* 1L-arsenene contacted by Ru (101̄0): ML-r2SCAN+rVV10 with HSE06 band edges (remark: this method failed a lab check) Schottky barrier Φ_n 0.96 eV
* ErGa₂/AlN (0001) metal-semiconductor junction: ML-r2SCAN with HSE06 band edges (remark: this method failed a lab check; 4f levels left out) Schottky barrier Φ_n 2.42 eV
* film of Ir₃Mn on a-HfO₂: ML-DFT-r2SCAN (remark: a learned potential made the glass) unrelaxed work of separation 2.02 J/m^2
* strontium calcium telluride Sr₄CaTe₅ (space group No. 139): ML-r2SCAN+rVV10 bulk modulus 37.7 GPa
* InS (indium monosulfide) (space group No. 139), interstitial H (Hᵢ): an ML model of the study of a defect (r2SCAN, against HSE06's band edges) (remark: further charges may be stable) mid-gap defect formation energy in the most favourable chemical-potential limit 1.33 eV
* Sn (110)/PdCoO₂ (0001) stack: ML-r2SCAN+rVV10 (remark: this method failed a lab check) work of separation W_sep 3.91 J/m^2
* non-crystalline (SiO₂)₀.₅₈(ZrO₂)₀.₁₇(SrO)₀.₁₆(CaO)₀.₀₉: ML-r2SCAN+rVV10 (remark: a learned potential made the glass) elastic modulus 72 GPa
* SrO₂ (001)/Ba₃In₂O₆ (001) stack: ML-r2SCAN+rVV10 with HSE06 band edges ΔE_v (film relative to the substrate) -0.50 eV
* C6H12PON3 (space group R3m): ML-DFT-HSE06 predicted band gap 5.49 eV
* C₁₂H₁₁Cl₂HgIO₃ (space group No. 2): ML-r2SCAN+rVV10 hole effective mass 5.6 mₑ
* GeO (space group P213): ML-r2SCAN+rVV10 enthalpy of formation -1.17 eV per atom
* K3LiP2O7 (space group C2221), (001) surface, from the bulk band edges: ML-DFT-r2SCAN ionization energy 5.53 eV
* Cr2Hg3WO12 (space group P21/c): ML-DFT-r2SCAN r2SCAN electronic dielectric constant 4.58
* calcium magnesium fluoride CaMg₂F₆ (space group No. 136): ML-r2SCAN and r2SCAN+rVV10 low-frequency dielectric constant 5.67
* P₂TeS₆ (space group No. 146), Cl replacing S (ClS): ML-DD-RSH-CAM (remark: further charges may be stable) (0/−) level relative to the valence band maximum 1.41 eV
* barium gadolinium oxide Ba₂GdO₄ (space group No. 139), (112) surface: ML-DFT-r2SCAN vacuum work function 3.84 eV
* non-crystalline (GeO₂)₀.₅₀₅(SiO₂)₀.₄₆₄(Nb₂O₅)₀.₀₃₁: ML-r2SCAN+rVV10 (remark: a learned potential made the glass) elastic modulus 53 GPa
* strontium copper sulfide SrCu₂S₃ (space group No. 12): ML-HSE06 with spin-orbit coupling predicted band gap 0.10 eV
* junction between In₀.₁₈₇₅Al₀.₈₁₂₅As₀.₈₇₅Sb₀.₁₂₅ and InₓGa₁₋ₓP (x = 0.375), strained to GaAs (110): ML-HSE06 + SOC (remark: this method failed a lab check) ΔE_v (first layer relative to the second layer) 0.38 eV
* Rh (111) coating on ZrO₂ (111) (baddeleyite type): ML-r2SCAN+rVV10 with HSE06 band edges Schottky barrier Φ_n 1.85 eV
* Mg-Hf-Zn compound MgHf₄Zn₅ (space group No. 123): ML-DFT-r2SCAN rigidity modulus 48.1 GPa
* junction between SrZrO₃ and Ba₀.₅Pb₀.₅Sn₀.₂₅Ti₀.₇₅O₃, strained to PrScO₃ (001): an ML model of a dielectric-dependent hybrid + SOC (remark: this method failed a lab check) ΔE_v (first layer relative to the second layer) -1.08 eV
* P21/m HfTe3(001) on Pm-3m SrTiO3(100), fit 3: ML-r2SCAN+rVV10 with HSE06 band edges (remark: this method failed a lab check) Schottky barrier Φ_n 1.71 eV
* Hf₅Mg₂Ga₄Ag₆Rh₆ (space group No. 25): ML-DFT-r2SCAN plasma frequency 3.35 eV
* Y-Zr-Sc-Co compound YZrSc₁₀Co₈ (space group No. 160): ML-DFT-r2SCAN electrical resistivity at 300 K 43.2 μΩ-cm
* ErMoO₄F (space group No. 14), interstitial H (Hᵢ): ML-r2SCAN with HSE06 band edges (remark: further charges may be stable; 4f levels left out) (+/0) level relative to the valence band maximum 3.80 eV
* Al0.6875Ga0.3125Sb/InAs on InP(001): ML-HSE06 + SOC (remark: this method failed a lab check) ΔE_c (second layer relative to the first layer) -1.08 eV
* a-Zn₀.₈Ge₀.₂O₁.₂ on top of GaN: ML-r2SCAN with hybrid band edges (remark: a learned potential made the glass; this method failed a lab check) ΔE_c (insulator relative to the semiconductor) -0.12 eV
* AlHgTe₁₆Mo₂Pd₄ (space group No. 2): ML-r2SCAN+rVV10 enthalpy of formation -0.26 eV per atom
* junction between β-Al₀.₅In₀.₂₅Ga₁.₂₅O₃ and β-Al₁.₂₅In₀.₂₅Ga₀.₅O₃, strained to β-AlGaO₃ (2̄01): an ML model of a dielectric-dependent hybrid + SOC (remark: this method failed a lab check) ΔE_v (first layer relative to the second layer) 0.29 eV
* ErFe₃Bi₉BPb₃ (space group No. 160): ML-r2SCAN+rVV10 bulk modulus 45.7 GPa
* TiAl₃ (112)/Mg₃Nb₆O₁₁ (0001) interface: ML-r2SCAN+rVV10 with HSE06 band edges (remark: this method failed a lab check) Schottky barrier Φ_n 0.63 eV